Rough figures, taken from calculations and perturbed at random.

Turning to tetragonal BiOI(001) with a cubic GeTe(100) overlayer, the approximate r²SCAN+rVV10 with HSE06 band edges CBM of the film relative to the substrate amounts to about 0.90 eV.
Turning to orthorhombic Sr2PdO3(101) with a hexagonal TlInS2(0001) overlayer, the approximate r²SCAN+rVV10 with HSE06 band edges CBM of the film relative to the substrate amounts to about -0.60 eV.
The table lists the approximate r²SCAN+rVV10 with HSE06 band edges CBM of the film relative to the substrate for hexagonal BeO(0001)A with a perovskite YScO3(110) overlayer as about -2.8 eV.
The value we adopt for the approximate r²SCAN+rVV10 with HSE06 band edges CBM of the film relative to the substrate of Fd-3m Si(100) on Pnma Sb2S3(100) is about 0.1 eV.
Entry for cubic GaAs(100) with a tetragonal ZrO2(001) overlayer: approximate r²SCAN+rVV10 with HSE06 band edges CBM of the film relative to the substrate = -0.21 eV.
Within the approximate r²SCAN+rVV10 with HSE06 band edges approximation, the CBM of the film relative to the substrate for rhombohedral GeTe(11-20) with a tetragonal PtS(101) overlayer takes the value -0.2 eV.
The table lists the approximate r²SCAN+rVV10 with HSE06 band edges CBM of the film relative to the substrate for cubic C(100) with a tetragonal ZrO2(001) overlayer as about -3.16 eV.
The approximate r²SCAN+rVV10 with HSE06 band edges functional places the CBM of the film relative to the substrate for monoclinic AsS2(100) with an orthorhombic Ca2Si(001) overlayer at about -0.29 eV.
The table lists the approximate r²SCAN+rVV10 with HSE06 band edges CBM of the film relative to the substrate for cubic BP(110) with a hexagonal Na3P(10-10) overlayer as about -0.27 eV.
Here the CBM of the film relative to the substrate for R-3m MgCN2(01-12) on P4/nmm SnO(001) is given by approximate r²SCAN+rVV10 with HSE06 band edges as 3.20 eV.
